These calculated values have been blurred a little, so none is exact

formula	space group	case	functional	remark	result
fluorite-type CaF2	Fm-3m, cubic	migration of the nickel interstitial, q = +2, unpaired electrons: 2	approximate r2SCAN	-	E_m (3D) 1.89 eV
rutile SnO2	P4_2/mnm, tetragonal	migration of the argon interstitial, q = 0	approximate r2SCAN	-	migration energy along [0 0 1] 0.35 eV
bixbyite In2O3	Ia-3, cubic	indium-vacancy-assisted migration of indium-site lanthanum, q = -3	approximate HSE06	-	E_m (3D) 2.73 eV
SiC	P63mc	F migration by the interstitial mechanism, 4H, charge -1	approximate r2SCAN	-	E_mig within the (0 0 1) plane 2 eV
zinc-blende AlAs	F-43m, cubic	aluminum-vacancy-assisted migration of aluminum-site silicon, q = -2	approximate r2SCAN	-	E_m (3D) 2.67 eV
WC-type TaN	P-6m2, hexagonal	tantalum-vacancy-assisted migration of tantalum-site ruthenium	approximate r2SCAN	2 of the search's elastic bands or relaxations gave no result, which could hide a lower path	E_mig within the (0 0 1) plane 4.24 eV
zinc-blende GaP	F-43m, cubic	migration of the boron interstitial, q = -1	approximate r2SCAN	-	E_m (3D) 0.93 eV
fcc Ag	Fm-3m, cubic	migration of the fluorine interstitial	approximate r2SCAN	-	E_m (3D) 0.34 eV
fcc Rh	Fm-3m, cubic	rhodium-vacancy-assisted migration of rhodium-site zirconium	approximate r2SCAN	-	E_m (3D) 1.45 eV
rock-salt MgO	Fm-3m, cubic	migration of the gold interstitial, q = -1	approximate r2SCAN	-	E_m (3D) 1 eV
Al2O3	C2/m	Hf migration by the interstitial mechanism, θ-phase, charge +4	approximate r2SCAN	The lowest form distorts the whole of the smaller supercell, so paths through it had only the larger one's lighter search; In r2SCAN a form with the displaced host atom further from the guest, or the host further rearranged, lies up to 0.3 eV below the lowest compact form	migration energy along [0 1 0] 1.87 eV
polar orthorhombic HfO2	Pca2_1, orthorhombic	hafnium-vacancy-assisted migration of hafnium-site scandium, q = -5	approximate r2SCAN	The guest and the vacancy have formal charges of one sign, so they may repel, and be kept together only by the definition; The r2SCAN search in 96 sites also met a path whose top is at only about 2.2 eV	migration energy along [0 0 1] 2.55 eV
rhombohedral LiTaO3	R3c, rhombohedral	migration of the nickel interstitial, q = 0	approximate r2SCAN	-	E_mig within the (0 0 1) plane 1.14 eV
fluorite-type NiSi2	Fm-3m, cubic	nickel-vacancy-assisted migration of nickel-site vanadium	approximate r2SCAN	The search reached its limit of time before it had tried every likely hop, so a lower path is likelier than usual; The final single points moved r2SCAN's barrier by +0.37 eV, so it depends on the k-points, or on which electronic state a run finds; In r2SCAN the search met a form with two or more host atoms on other elements' sites, 2.4 eV under the path's top	E_m (3D) 3.12 eV
zinc-blende ZnS	F-43m, cubic	migration of the hydrogen interstitial, q = -1	approximate r2SCAN	-	E_m (3D) 1.38 eV
bulk 2H-WSe2	P6_3/mmc, hexagonal	migration of the indium interstitial, q = +1	approximate r2SCAN	r2SCAN's barrier changed by -0.24 eV from the smaller supercell to the larger, so it may not be converged in the cell's size	E_mig within the (0 0 1) plane 1.85 eV
rutile TiO2	P4_2/mnm, tetragonal	titanium-vacancy-assisted migration of titanium-site yttrium, q = -5	approximate HSE06	The guest and the vacancy have formal charges of one sign, so they may repel, and be kept together only by the definition	migration energy along [0 0 1] 2.15 eV
wurtzite ZnO	P6_3mc, hexagonal	migration of the antimony interstitial, q = +3	approximate r2SCAN	In r2SCAN a form with the displaced host atom further from the guest, or the host further rearranged, lies up to 0.3 eV below the lowest compact form	E_mig within the (0 0 1) plane 0.6 eV
TiC	Fm-3m	Pd migration by the vacancy mechanism, rock-salt, on Ti's site, paired with a vacancy of Ti	approximate r2SCAN	The search reached its limit of time before it had tried every likely hop, so a lower path is likelier than usual; The C atoms round a vacancy of Ti can bond to each other in many ways, of which a search meets only some	E_m (3D) 6.39 eV
zircon-type ZrSiO4	I4_1/amd, tetragonal	migration of the iron interstitial, q = 0, unpaired electrons: 2	approximate r2SCAN	-	migration energy along [0 0 1] 0.28 eV
orthorhombic Si2N2O	Cmc2_1, orthorhombic	migration of the potassium interstitial, q = +1	approximate HSE06	-	migration energy along [0 0 1] 0.92 eV
YF3	Pnma	C migration by the interstitial mechanism, orthorhombic, charge -2, unpaired electrons: 2	approximate r2SCAN	-	migration energy along [0 0 1] 0.64 eV
fcc Au	Fm-3m, cubic	gold-vacancy-assisted migration of gold-site zirconium	approximate r2SCAN	-	E_m (3D) 1.13 eV
bcc Mo	Im-3m, cubic	molybdenum-vacancy-assisted migration of molybdenum-site tantalum	approximate r2SCAN	-	E_m (3D) 1.74 eV